Approximate values from a learned model for real and hypothetical materials (not first-principles results):

Calculations on the CuWO2(11-20) surface (P63/mmc) (from the bulk band edges) with ML-r2SCAN+U yield a VBM depth below vacuum of 4.50 eV.

Calculations on the Bi2AsSe2(20-3) surface (C2/m) (from the bulk band edges) with ML-r2SCAN+rVV10 yield a VBM depth below vacuum of 4.81 eV.

With ML-DFT (r2SCAN), we obtain for the barium zincate(010) surface (Pnma) (from the bulk band edges) a VBM depth below vacuum of 4.54 eV.

Calculations on the (010) surface of SrP2O6 (C2/c) (from the bulk band edges) with ML-hybrid DFT (HSE06) yield a VBM depth below vacuum of 10.09 eV.

With ML-r2SCAN+rVV10, we obtain for the C17H16N4S(001) surface (P-1) (from the bulk band edges) a VBM depth below vacuum of 5.15 eV.

Calculations on the MgB2C2(101) surface (Cmce) (from the bulk band edges) with ML-hybrid DFT (HSE06) yield a VBM depth below vacuum of 4.88 eV.

With ML-DFT (r2SCAN), we obtain for the ScP7(101) surface (P21/c) (from the bulk band edges) a VBM depth below vacuum of 5.47 eV.

With ML-r2SCAN+rVV10, we obtain for the (100) surface of C5H3ICuNS (P21/c) (from the bulk band edges) a VBM depth below vacuum of 4.28 eV.

With ML-r2SCAN+U, we obtain for the Ru2Bi2O7(110) surface (C2/m) (from the bulk band edges) a VBM depth below vacuum of 4.86 eV.

With ML-DFT (r2SCAN), we obtain for the triple perovskite Sr3NiTa2O9(01-12) surface (from the bulk band edges) a VBM depth below vacuum of 5.61 eV.

With ML-hybrid DFT (HSE06), we obtain for the C48H26S2(221) surface (C2) (from the bulk band edges) a VBM depth below vacuum of 5.43 eV.

Calculations on the In2SiO5(110) surface (I41/amd) (from the bulk band edges) with ML-DFT (r2SCAN) yield a VBM depth below vacuum of 7.81 eV.

Calculations on the (111) surface of Na3CuF6 (Ia-3) (from the bulk band edges) with ML-DFT (r2SCAN) yield a VBM depth below vacuum of 7.98 eV.

Calculations on the Si2SeS(120) surface (Pmc21) (from the bulk band edges) with ML-r2SCAN+rVV10 yield a VBM depth below vacuum of 5.06 eV.

Calculations on the (100) surface of CaTi2O5 (Cmcm) (from the bulk band edges) with ML-DFT (r2SCAN) yield a VBM depth below vacuum of 6.12 eV.

Calculations on the potassium tellurate(001) surface (Fddd) (from the bulk band edges) with ML-DFT (r2SCAN) yield a VBM depth below vacuum of 7.03 eV.

Calculations on the Sr12Al3GaSb12(021) surface (Cmce) (from the bulk band edges) with ML-hybrid DFT (HSE06) yield a VBM depth below vacuum of 3.68 eV.

With ML-hybrid DFT (HSE06), we obtain for the (10-1) surface of In2O3 (P21/m) (from the bulk band edges) a VBM depth below vacuum of 7.24 eV.

Calculations on the MnTi2S6(151) surface (C2/m) (from the bulk band edges) with ML-r2SCAN+rVV10 yield a VBM depth below vacuum of 6.01 eV.

With ML-hybrid DFT (HSE06), we obtain for the hydrogen silsesquioxane(301) surface (C2) (from the bulk band edges) a VBM depth below vacuum of 9.13 eV.

With ML-r2SCAN+U, we obtain for the bismuth arsenate(101) surface (Pnma) (from the bulk band edges) a VBM depth below vacuum of 6.68 eV.

Calculations on the (10-12) surface of NiMo(SeO4)2 (P-3m1) (from the bulk band edges) with ML-r2SCAN+U yield a VBM depth below vacuum of 7.50 eV.

With ML-DFT (r2SCAN), we obtain for the lanthanum oxyselenide(01-11) surface (P-3m1) (from the bulk band edges) a VBM depth below vacuum of 5.00 eV.

Calculations on the (30-32) surface of RbBa(CO3)F (P-62m) (from the bulk band edges) with ML-DFT (r2SCAN) yield a VBM depth below vacuum of 4.83 eV.

With ML-hybrid DFT (HSE06), we obtain for the BaCd2GaO4F(001) surface (P-1) (from the bulk band edges) a VBM depth below vacuum of 6.00 eV.

Calculations on the ScAsS3(101) surface (Pnma) (from the bulk band edges) with ML-hybrid DFT (HSE06) yield a VBM depth below vacuum of 5.68 eV.

Calculations on the vacancy-ordered layered perovskite cesium bismuth bromide(0001) surface (from the bulk band edges) with ML-r2SCAN+rVV10 yield a VBM depth below vacuum of 6.24 eV.

With ML-DFT (r2SCAN), we obtain for the Mn3Ta6O11(11-21) surface (P-3m1) (from the bulk band edges) a VBM depth below vacuum of 3.83 eV.

Calculations on the lanthanum zinc titanate(010) surface (P21/c) (from the bulk band edges) with ML-DFT (r2SCAN) yield a VBM depth below vacuum of 6.14 eV.

Calculations on the (010) surface of Cs5TaMo3O14 (Pnma) (from the bulk band edges) with ML-DFT (r2SCAN) yield a VBM depth below vacuum of 6.31 eV.

With ML-DFT (r2SCAN), we obtain for the Cu3Te2As2Ir3Se2S4(10-14) surface (R3) (from the bulk band edges) a VBM depth below vacuum of 5.05 eV.

With ML-r2SCAN+rVV10, we obtain for the (100) surface of Sr4P2O (Cmce) (from the bulk band edges) a VBM depth below vacuum of 3.24 eV.